Machine-learning estimates, not calculations

When Ca replacing an Al atom next to a Si_O substitution in α-Al2O3 is calculated with estimated HSE06 (remark: shallow levels aren't counted), the transition level above valence band (-1/-2) is 4.92 eV.

When Br in place of one O atom paired with a Hf vacancy in monoclinic HfO2 (P21/c) is calculated with surrogate HSE06 (remark: shallow levels aren't counted), the +1/-1 level relative to the VBM is 1.74 eV.

We ran surrogate HSE06 on the Fe_Si-S_C complex in 4H-SiC and found that its binding energy of the neutral pair is 3.87 eV.

We ran ML-predicted HSE06 hybrid DFT on the complex formed by a vanadium interstitial defect and a cobalt interstitial defect in AlN and found that its E_bind ((Co_i–vanadium_i)⁺³ formed from Co_i⁺¹ + vanadium_i⁺², positive means attraction) is -0.72 eV.

When a complex of nitrogen at an interstitial site and vanadium at an interstitial site in c-Si is calculated with ML-predicted HSE06, the binding energy of the complex (energy released on pairing) for Fermi energy at mid-gap is 2.13 eV.

We ran ML-HSE06 on a single P atom replacing Zr next to F on the O sublattice in monoclinic ZrO2 (P21/c) and found that its binding energy of the complex formed via F_O(+1) + P_Zr(-3) → F_O–P_Zr(-2) is 1 eV.

When substitutional carbon on the oxygen sublattice paired with an antimony atom occupying an indium site in bixbyite In2O3 is calculated with ML-estimated HSE06, the complex binding energy for total charge +1 is 0.79 eV.

We ran ML-predicted HSE06 on the nearest-neighbour pair of one B atom in place of a host Ga atom and substitutional B on the Ga site in wurtzite GaN and found that its binding energy of the complex formed via B_Ga(0) + B_Ga(+1) → B_Ga–B_Ga(+1) is 0.51 eV.